Neural-network predictions for known or invented materials (not calculations).

Y3Ni3Zn (Cmcm, no. 63)
functional: ML-DFT (r2SCAN)
imaginary part of the dielectric function at 633 nm: 18.8